Compound  Theory  Remark  Result
cubic BaSe(100) with a tetragonal In(101) overlayer  ML-r2SCAN+rVV10 with HSE06 band edges  this method failed a lab check  n-type SBH 0.72 eV
Ir(111)/ZnF₂(100) (rutile structure) interface  ML-r2SCAN+rVV10  this method failed a lab check  work of separation 0.68 J m-2
SiO₂/HfO₂ (amorphous, oxide dipole layer with Te/Al = 75/25)  ML-r2SCAN  a learned potential made the glass; this method failed a lab check; the HfO2 is largely crystalline  gate threshold voltage shift -0.661 V
cubic TlBr(110)/tetragonal BiOBr(001) interface  ML-r2SCAN+rVV10  this method failed a lab check  work of separation 0.26 J m-2